Formula  Space group  Theory  Remark  Result
Cmcm CaAg(001) on I4/m Zr5Te4(100)  -  ML-r2SCAN+rVV10  this method failed a lab check  W_sep 0.99 J m⁻²
HfW2Se2S4  Pnc2  ML-r2SCAN+rVV10  -  m_h* 0.76 m0
Rb₂NaGdF₆  I-42d, no. 122  ML-r²SCAN  -  m_h* 20.7 m0
junction between Zn₀.₀₆₂₅Cd₀.₉₃₇₅Se and Al₀.₆₈₇₅Ga₀.₃₁₂₅As, strained to GaAs (001)  -  ML-HSE06 + spin-orbit coupling  this method failed a lab check  valence band offset of Zn₀.₀₆₂₅Cd₀.₉₃₇₅Se with respect to Al₀.₆₈₇₅Ga₀.₃₁₂₅As -0.33 eV